Estimates for ideal, clean interfaces

With ML-r2SCAN+rVV10, we obtain for monoclinic lead sesquioxide (10-1) on top of NaCl-type potassium hydride (100) a work of separation per unit area of 0.72 J/m^2.
With ML-r2SCAN+rVV10, we obtain for cubic carbon(111) on top of orthorhombic cesium peroxide (011) a work of separation per unit area of 0.56 J/m^2.